None of the values below was calculated or measured; each is a machine-learned estimate of what the named method would yield. Some random noise has been added.

We consider monolayer WS2 with the W monovacancy sitting right next to substitutional F on the S site, for which the ML-predicted HSE06 pair binding energy (energy of the isolated neutral defects minus that of the neutral pair) is about 1.8 eV.
For one Fe atom in an interstitial position and the Na_Al substitutional defect on neighbouring sites in wurtzite AlN (remark: all defects neutral), ML-predicted HSE06 gives the pairwise binding energy as 5.61 eV.
ML-predicted HSE06 | Li at a site normally held by Ge adjacent to one La atom in place of a host Ge atom in SiGe, ordered as zinc blende (the real alloy is random) | neutral-state binding energy | 2.1 eV
With ML-predicted r2SCAN+rVV10, the impurity-modified work of separation for the Fe(110)/NiGe(011) (MnP structure) stack with N at an areal density of 4.7 nm^-2 between the layers (remark: this method has passed no lab check, and failed one on pairs that react) is 2.5 J/m2.
In the case of RuO2(100) (rutile structure) covered first with an amount of Cl equivalent to 1/3 ML and then with Pd(001) (remark: this method has passed no lab check, and failed one on pairs that react), the work of separation (relaxed separated slabs minus the joined interface, per unit area, with the impurity on its preferred side) from ML-predicted r2SCAN+rVV10 is 0.9 J/m2.
For a system consisting of a single Fe interstitial added to a dopant-vacancy complex of composition AsV in Ge (Fd-3m), the ML-predicted HSE06 incremental binding energy (separate cluster and interstitial minus the combined complex, all neutral) is 3.9 eV.
ML-predicted r2SCAN interfacial work of separation for the interface between Sb(0001) and rock salt-type KCl(001) containing 4.1 P atoms per square nanometre (remark: not checked against measurements): 0.0 J/m².
The ML-predicted r2SCAN functional places the energy of segregation (dopant at the optimal interface site minus dopant in the semiconductor) for the amorphous Sn0.6Zn0.4O1.6/Si(001) interface with one Ni atom in an interstitial position (remark: an idealized interface; a learned potential made the glass) at -0.33 eV.
With exchange and correlation described by ML-predicted HSE06, the pair dissociation energy (energy needed to split the neutral pair into isolated neutral defects) for ZrO2 (P21/c) with a single N atom replacing O sitting right next to vanadium occupying one Zr site is about 3.6 eV.
The ML-predicted r2SCAN value of the interface segregation energy (lowest-energy interface site minus semiconductor bulk site) for Cu at an interstitial site at the SiGe(001) face beneath a layer of TaNi2 (remark: an idealized interface) is -1.78 eV.
